These calculated values have been blurred a little, so none is exact.

For reference, the approximate DFT-HSE06 pair binding energy for (F(O)–Hf(Ge))^{•} formed from F(O)^{•} + Hf(Ge)^{×} (energy released on pairing) for a nearest-neighbor F(O)–Hf(Ge) pair in alpha-quartz germanium oxide (#152) is 0.6 eV.
Checked the approximate r²SCAN+rVV10 with HSE06 band edges valence band offset Ev(WSe2) − Ev(Mo0.5W0.5S2) for the MoxW1−xS2 (x = 0.5)/WSe2 vdW heterojunction (remark: this method failed a lab check: barrier for holes) and got 1.33 eV.
The approximate DFT-r2SCAN value of the solute segregation energy at the strongest trapping site for Zn in Ir at 900 K is -0.32 eV.
For the pair binding energy for (La(Hf)–V(O))′′ formed from La(Hf)′ + V(O)′ (energy released on pairing) for a nearest-neighbor La(Hf)–V(O) pair in monoclinic hafnium dioxide, the approximate DFT-r2SCAN value is 0.1 eV.
The approximate DFT-HSE06 metastable Ec − ε(0/+1) for a nearest-neighbor N(i)–O(i) pair in 4H-carborundum (#186) (remark: N_i–O_i can rearrange into a lower defect; the host may rearrange around N_i–O_i(+1)) is about 1.0 eV.
Within approximate DFT-r2SCAN, the metastable ε(−3/−2) − Ev for a nearest-neighbor B(Be)–H(i) pair in bromellite (beryllia) comes to about 7.9 eV.
Density functional theory with approximate DFT-r2SCAN puts the bulk-to-interface segregation energy ΔE_seg (Si0.75Ge0.25 bulk reference) for Al incorporated on Ge or Si sites at the boundary between the Si0.75Ge0.25 layer and the underlying Si(001) (1.69×10¹⁴ per cm²) (remark: the alloy is an ordered stand-in) at about 0.0 eV.
Based on approximate HSE06 with spin–orbit coupling, the valence band offset Ev(GaAs0.3125Sb0.6875) − Ev(In0.4375Ga0.5625As) for GaAs0.3125Sb0.6875/In0.4375Ga0.5625As on InP(001) is estimated at 0.62 eV.
In this work, the migration barrier in all three dimensions for W diffusing interstitially in diamond-cubic carbon (net charge 0) at the approximate DFT-HSE06 level is about 4.32 eV.
In approximate r²SCAN+rVV10, the work of separation (WoS) associated with Pm-3m FeCo(110) on Fd-3m C(110) (remark: this method failed a lab check: work of separation) is 5.23 J/m².
The short answer is that the approximate DFT-HSE06 pair binding energy for neutral pair from neutral constituents (energy released on pairing) for a nearest-neighbor Be(B)–Si(B) pair in cubic boron nitride is about 6.67 eV.
System: P_Si at the a-Ti0.33Si0.67/Si contact (plane 5, site 1, 4 Si neighbours, sample 1); functional: approximate r²SCAN (VASP, relaxed, k points: 4); energy change on segregation from the bulk: -0.41 eV.
What does approximate PBE0 give for the pair binding energy for (C(O)–Sc(Zr))^{•} formed from C(O)^{••} + Sc(Zr)′ (energy released on pairing) of a nearest-neighbor C(O)–Sc(Zr) pair in monoclinic zirconium oxide? 0.7 eV.
As for the TiAl(101)–AlF3(10−10) (rhombohedral trifluoride structure) interface (remark: this method failed a lab check: a work of adhesion's change between two substrates), the interfacial cleavage energy with approximate r²SCAN+rVV10 comes out at 1.32 J/m².
Within approximate DFT-HSE06, the energy change on moving the impurity from the interior of InP to the interior of In0.5Al0.5As for a substitutional Sc impurity (Al or In site) at the In0.5Al0.5As/InP(001) interface (1.43×10¹⁴ per cm²) comes to about 0.17 eV.
